Neither calculated nor measured, every value below is a machine-learned model's estimate of what the named method would find. Some random noise has been added.

Modelling the Ga monovacancy and W on the Ga sublattice in adjacent positions in the GaSb (F-43m) lattice (remark: all defects neutral) with surrogate HSE06, one finds that the defect-pair binding energy is about 0.7 eV.
The surrogate HSE06 functional places the pair binding strength (energy by which the neutral pair lies below its separate neutral constituents) for the Ag interstitial next to Mg on the Ge sublattice in rutile GeO2 at 3.88 eV.
Q: What is the surrogate HSE06 neutral-pair binding energy for the nearest-neighbour pair of Pd at an interstitial site and an extra H atom between lattice sites in SnO (P4/nmm)? A: 1.24 eV.
The binding energy (neutral pair relative to its separate neutral parts, positive if bound) that surrogate HSE06 assigns to monolayer MoSe2 containing the Ba-on-Mo substitution and substitutional Cl on the Se site as nearest neighbours is 2.4 eV.
The value we adopt for the surrogate HSE06 pair binding strength (energy by which the neutral pair lies below its separate neutral constituents) of a defect pair in InGaZnO4 with the Al-on-In substitution next to interstitial Co is 0.7 eV.
Q: What is the surrogate HSE06 neutral-state binding energy for Au substituting for Zn and one vanadium atom in an interstitial position side by side in ZnS (F-43m)? A: about 3.8 eV.
Note on the C-on-Ga substitution with Mn occupying one Ga site as its nearest neighbour in Ga2O3 (C2/m): pair binding energy (energy of the isolated neutral defects minus that of the neutral pair) with surrogate HSE06 is 0.6 eV.
Here the pairing energy (isolated neutral defects minus neutral pair, positive if bound) for a defect pair in zinc-blende GaSb with an extra Zr atom between lattice sites next to an extra Al atom between lattice sites is given by surrogate HSE06 as about 0.8 eV.
The surrogate HSE06 functional places the association energy (energy released on pairing, with all species neutral) for the Mo_Zn substitutional defect and substitutional Ba on the Zn site in adjacent positions in the ZnO lattice at 0.8 eV.
The surrogate HSE06 value of the pair stabilization energy (energy saved by combining two neutral defects into a neutral complex) for substitutional Mn on the Ga site and an extra Pd atom between lattice sites on neighbouring sites in In0.5Ga0.5As, with In and Ga in alternate (001) planes (the real alloy is mostly random) is 1.0 eV.
For a system consisting of a vacant Ge site as a nearest neighbour of Br at a site normally held by O in rutile GeO2, the surrogate HSE06 association energy (energy released on pairing, with all species neutral) is 7.9 eV.
With surrogate HSE06, the binding energy (neutral pair relative to its separate neutral parts, positive if bound) for the nearest-neighbour configuration of an extra W atom between lattice sites and Si occupying one W site in bulk 2H-WS2 is 3.0 eV.
The short answer is that the surrogate HSE06 pair binding energy (neutral charge states, negative if unbound) for the Ti_i defect paired with substitutional O on the Se site at nearest-neighbour distance in zinc-blende ZnSe is 1.7 eV.
Going by surrogate HSE06, the binding energy (neutral pair relative to its separate neutral parts, positive if bound) for the first-neighbour pair formed by an extra B atom between lattice sites and Ru at an interstitial site in ZrSiO4 (I41/amd) should be about 1.4 eV.
Using surrogate HSE06, we find that the pair binding energy for a pair of adjacent defects in cubic BN comprising one W atom in an interstitial position and the C-on-N substitution (remark: all defects neutral) is 4.39 eV.
